Estimates for ideal, clean interfaces

Q: What does estimated r²SCAN+rVV10 give for cubic TaC (100) on tetragonal Ba2OTe (001) (remark: this method failed a lab check: work of separation)?
A: The ideal work of separation is 0.63 J m⁻².

Task: estimate the estimated r²SCAN+rVV10 result for Ibam Ba2ZnBi2(010) on I-43d Sc4C3(100).
Answer: ideal work of separation 1.14 J m⁻²

Task: estimate the estimated r²SCAN+rVV10 result for cubic AgBr (110) on tetragonal NdSF (001).
Answer: ideal work of separation 0.69 J m⁻²

Task: estimate the estimated r²SCAN+rVV10 result for P-62m Pd2Si(11-21) on Pm-3m CsBr(110) (remark: this method failed a lab check: work of separation).
Answer: ideal work of separation 0.49 J m⁻²